However they are worded, all statements below give machine-learned estimates of the named method's results, not calculations or measurements. Some random noise has been added.

Next is the titanium nitride (001)/platinum silicide (011) stack with S at a dose of 2.6e14 cm^-2 between the layers (remark: not checked against measurements), where estimated r²SCAN puts the work of separation (relaxed separated slabs minus the joined interface, per unit area, with the impurity on its preferred side) at 0.37 J m-2.
Density functional theory with estimated HSE06 puts the binding energy for neutral pair from neutral constituents (positive if bound) for interstitial Pt paired with interstitial Li in Ge at 0.94 eV.
When a film of tin (100) on α-cristobalite-type silica (111) with a sheet density of 4.8e14 N atoms per cm² at the interface (remark: this method failed a lab check: a work of adhesion's change between two substrates) is treated with estimated r2SCAN+rVV10, the interfacial work of separation (both surfaces relaxed, impurity retained by the one that binds it more strongly) is 1.08 J m-2.
The E_bind (neutral pair from neutral constituents, positive = bound) that estimated HSE06 assigns to a defect pair of interstitial chromium and interstitial manganese (Cr_i–Mn_i) in zinc-blende SiGe (alloy in an ordered configuration) is about 1.3 eV.
The entry for a layer of copper (001) on a substrate of magnesium carbonate (10$\bar{1}$4) with an amount of B equivalent to 3/4 ML sandwiched between them (remark: this method failed a lab check: a work of adhesion's change between two substrates) records the estimated r2SCAN+rVV10 interfacial work of separation as 0.4 J m-2.
The estimated r²SCAN result for the solute segregation energy (energy with the dopant at its preferred interface site less that with it in the semiconductor) of interstitial Sc at the plane of contact between PdBi$_{2}$ (relaxed from COD 9012855) and SiGe (110) (remark: an idealized interface) is about -2.5 eV.
Next is the dopant-decorated vacancy AsB2V in diamond-cubic Ge (Fd-3m), where estimated HSE06 puts the total complex binding energy (summed formation energies of the neutral constituents minus that of the neutral cluster) at 1.6 eV.
Evaluating the pairing energy (isolated neutral defects minus neutral pair, positive if bound) for the first-neighbour pair formed by Si on the W sublattice and an empty W lattice site in single-layer tungsten diselenide with estimated HSE06 gives 0.72 eV.
